Crystal & Space group & Theory & Predicted band gap [eV] \\
\hline
CaTaGe3 & P63/mmc & ML-r2SCAN & 0.00 \\
Sr$_2$MnZn$_4$Ga$_3$ & #115 & ML-r2SCAN & 0.00 \\
HfPt$_6$Al & #123 & ML-r2SCAN & 0.00 \\
SrVS$_3$ & #36 & ML-r2SCAN & 0.26 \\